ML estimates for known or invented materials

- C2/m Ni3Sn4(100) on Fm-3m Rh(111): ML-r²SCAN+rVV10 (remark: this method failed a lab check) ideal work of separation 3.5 J m-2
- P63/mmc Ti2AlC(0001) on Fm-3m MgS(100): ML-r²SCAN+rVV10 (remark: this method failed a lab check) ideal work of separation 1.8 J m-2
- film of TiO2(100) [P4_2/mnm] on MgCu2(100): ML-r²SCAN+rVV10 (remark: this method failed a lab check) ideal work of separation 1.6 J m-2
- film of PtSn2(110) on Hf2Ge(211), coincidence cell 4: ML-r²SCAN+rVV10 (remark: this method failed a lab check) ideal work of separation 2.3 J m-2